{"formula": "a-As36Se30Te27Si7", "xc": "ML-r²SCAN with HSE06's shift", "remark": "a learned potential made the glass; this method failed a lab check", "predicted Tauc gap [eV]": 1.10}
{"formula": "amorphous Ti80Mg20 oxide", "xc": "ML-HSE06", "remark": "a learned potential made the glass", "predicted gap with tail states [eV]": 3.88}
{"formula": "GeVO(AsO4)", "sg": "Pna21, No. 33", "xc": "ML-HSE06", "formation energy [eV per atom]": -1.76}
{"formula": "TiV2O6", "sg": "P2/c, No. 13", "xc": "ML-r²SCAN+U and HSE06", "electronic permittivity": 6.64}
{"formula": "Cd2Pu2GaI", "sg": "C2/c, No. 15", "case": "Va_{Cd}⁰, Cd-rich", "xc": "ML-r²SCAN+rVV10", "formation energy [eV]": 1.12}
{"formula": "NbB2/InAlAs2(001) Schottky contact", "xc": "ML-r2SCAN", "interface energy [J/m²]": 1.38}
{"formula": "AgIr", "sg": "Pm-3m", "xc": "ML-r2SCAN", "phonon-limited resistivity at 300 K [μΩ cm]": 9.9}
{"formula": "monoclinic ferric sulphate", "xc": "ML-r²SCAN+U", "remark": "without LO-TO splitting", "highest zone-center phonon [cm⁻¹]": 1300}
{"formula": "ZrRuAu2", "sg": "P4/mmm, No. 123", "xc": "ML-r2SCAN", "bulk modulus [GPa]": 191}
{"formula": "In0.25Ga0.75As0.875Sb0.125/Ge heterostructure grown on GaAs(001)", "xc": "ML-HSE06 + SOC", "remark": "this method failed a lab check", "electron barrier from the first layer into the second [eV]": 0.22}
{"formula": "Os(0001) in contact with zabuyelite-type Li2CO3(001)", "xc": "ML-r²SCAN+rVV10", "remark": "this method failed a lab check", "work of separation [J/m²]": 0.46}
{"formula": "Si with an a-Al0.5Ta0.5O1.71N0.19 overlayer", "xc": "ML-r²SCAN with hybrid band edges", "remark": "a learned potential made the glass; this method failed a lab check", "electron barrier [eV]": 0.72}
{"formula": "Tl2Sr(SeO4)2", "sg": "R-3m", "xc": "ML-HSE06", "electronic permittivity": 3.29}
{"formula": "Hf5Si3/α-Ga2O3(0001) Schottky contact", "xc": "ML-r2SCAN", "interface energy [J/m²]": -3.53}
{"formula": "amorphous TeO2-doped SiO2 (12 mol% TeO2)", "xc": "ML-r²SCAN+rVV10", "remark": "a learned potential made the glass", "density [g/cm³]": 2.66}
{"formula": "Ca2Pd2Al3", "sg": "C2/m, No. 12", "xc": "ML-r2SCAN", "plasma frequency [eV]": 4.36}
{"formula": "BaIrTeO6", "sg": "P312, No. 149", "case": "(10-11) face, from the bulk band edges", "xc": "ML-r2SCAN", "ionization energy [eV]": 4.94}
{"formula": "KF(100)/Cr2O3(01-12) interface, fit 2", "xc": "ML-r²SCAN+rVV10 with HSE06 band edges", "valence offset (film less substrate) [eV]": -3.93}
{"formula": "Li2BaTiSe4", "sg": "I-42m", "xc": "ML-r²SCAN+rVV10", "electron effective mass [electron masses]": 1.46}
{"formula": "a-Al0.49Ga0.38La0.13O1.29N0.14", "xc": "ML-r2SCAN", "remark": "a learned potential made the glass", "formation energy [eV/atom]": -2.70}
{"formula": "amorphous Si29La26Ta23Hf22 oxide", "xc": "ML-r²SCAN+rVV10", "remark": "a learned potential made the glass", "density [g/cm³]": 6.25}
{"formula": "HfGa2", "sg": "Fd-3m, No. 227", "case": "(331) face", "xc": "ML-BEEF-vdW, on RPBE's structures", "adsorption energy of O by BEEF-vdW [eV]": -1.97}
{"formula": "W12Po2Se11S11", "sg": "P31m, No. 157", "case": "(0001) face", "xc": "ML-r2SCAN", "ionization energy [eV]": 4.88}
{"formula": "Cs2PS5", "sg": "P-1, No. 2", "xc": "ML-r²SCAN+rVV10", "hole mass [m_e]": 3.4}